Machine-learning estimates for real and hypothetical materials (not calculations):

monoclinic SnZnNa2Te4 (space group C2, No. 5)
functional: ML-r2SCAN+rVV10
remark: without LO-TO splitting
maximum zone-center phonon frequency (no LO-TO splitting): 211 cm^-1

monoclinic Mg6Si3Sn3Ru2 (space group Cc, No. 9)
functional: ML-r²SCAN
remark: without LO-TO splitting
maximum zone-center phonon frequency (no LO-TO splitting): 400 cm^-1

tetragonal RhTlBr3 (space group I4/mmm, No. 139)
functional: ML-r2SCAN+rVV10
remark: without LO-TO splitting
maximum zone-center phonon frequency (no LO-TO splitting): 248 cm^-1

Lu3NbO7 (space group C2221)
functional: ML-r²SCAN
remark: without LO-TO splitting
maximum zone-center phonon frequency (no LO-TO splitting): 883 cm^-1

triclinic Re2Mo4SrSe8 (space group P-1, No. 2)
functional: ML-r²SCAN
remark: without LO-TO splitting
maximum zone-center phonon frequency (no LO-TO splitting): 323 cm^-1

SrWO4 (space group P2/c)
functional: ML-r²SCAN
remark: without LO-TO splitting
maximum zone-center phonon frequency (no LO-TO splitting): 916 cm^-1

monoclinic Mn4Te3S3Br16 (space group C2/c, No. 15)
functional: ML-r2SCAN+U
remark: without LO-TO splitting
maximum zone-center phonon frequency (no LO-TO splitting): 374 cm^-1

triclinic C14H14O2 (space group P-1, No. 2)
functional: ML-r²SCAN
remark: without LO-TO splitting
maximum zone-center phonon frequency (no LO-TO splitting): 3232 cm^-1